Predictions of a model fitted to DFT for real and hypothetical materials (not simulated directly).

Calculations on an Al-on-Se antisite (Al_Se) in CuAlSe2 [I-42d, #122] with ML-HSE06 (remark: further charges may be stable) yield a (+/0) thermodynamic transition level above the valence band edge of 1.04 eV.